Estimated by a model fitted to DFT

Crystal	Symmetry	System	Functional	Result
AlAs	F-43m	diffusing Co interstitials carrying total charge +2, zinc-blende	surrogate HSE06	long-range migration barrier 0.71 eV
garnet Y3Al5O12	-	C substituting O and migrating via a O vacancy [+2]	ML-r2SCAN	diffusion barrier 1.6 eV